Rough figures, taken from calculations and perturbed at random

## o-HfO2 in Pca2_1, La(Hf)–V(O) pair
approximate HSE06 results
(0/-) level relative to the valence band maximum: 4.59 eV

## corundum Al2O3, interstitial Pt (Pt(i)) diffusion, q = 0
approximate HSE06 results
remark: r2SCAN's barrier changed by +0.32 eV from the smaller supercell to the larger, so it may not be converged in the cell's size
barrier to long-range migration in three dimensions: 1.03 eV

## 4H-SiC, N(C)–H(i) pair
approximate HSE06 results
pairing energy for N(C) (q = +1) + H(i) (q = +1) → (N(C)-H(i)) (q = +2) (energy released on pairing): -0.41 eV